Machine-learning estimates, not calculations

- ZnGaInO4 (space group #10), Y_Zn–W_In, an ordered alloy: ML-estimated HSE (remark: shallow levels aren't counted) transition level above valence band (+4/+3) 1.81 eV
- bixbyite In2O3 (space group Ia-3), Hf on In's site next to Se on O's site: ML-predicted HSE (remark: shallow levels aren't counted) transition level above valence band (+3/+1) 1.01 eV
- hafnon (HfSiO4), Y_Hf–Ge_Hf: estimated HSE (remark: shallow levels aren't counted) transition level above valence band (+1/0) 0.07 eV
- α-quartz SiO2, O_i–F_i: ML-predicted HSE (remark: shallow levels aren't counted) transition level above valence band (+1/0) 0.61 eV
- molybdenite (MoS2) (space group #194), Zn_Mo–Na_Mo: ML-predicted HSE (remark: shallow levels aren't counted) transition level above valence band (0/-1) 0.05 eV
- diamond-cubic Ge (space group Fd-3m), As on Ge's site next to Te on Ge's site: surrogate HSE (remark: shallow levels aren't counted) transition level above valence band (+3/+2) 0.14 eV
- rutile SnO2, Cu_i–Vac_O: ML-predicted HSE (remark: shallow levels aren't counted) transition level above valence band (+4/+3) 0.68 eV
- θ-Al2O3 (space group C2/m), Se on O's site next to interstitial K: ML-predicted HSE (remark: shallow levels aren't counted) transition level above valence band (+3/+2) 0.48 eV
- monoclinic Ga2O3, Ni_i–Zn_Ga: ML-estimated HSE (remark: shallow levels aren't counted) transition level above valence band (+1/0) 3.02 eV
- wurtzite AlN (space group P63mc), Fe on Al's site next to Mg on Al's site: ML-estimated HSE (remark: shallow levels aren't counted) transition level above valence band (-1/-2) 3.98 eV
- cubic Sc2O3 (space group #206), Zn_Sc–Al_Sc: ML-estimated HSE (remark: shallow levels aren't counted) transition level above valence band (-1/-3) 5.51 eV
- bixbyite Y2O3, Mn dopant on an Y site adjacent to interstitial Cu: ML-predicted HSE (remark: shallow levels aren't counted) transition level above valence band (+2/+1) 1.74 eV